formula; space group; system; theory; electron work function [eV]
intermetallic Ni9RhPt2; P4/mmm, #123; (001) slab; ML-DFT-r2SCAN; 4.6
intermetallic SrDy2Zn7Cu12; R-3m, #166; (01-12) slab; ML-DFT-r2SCAN; 3.6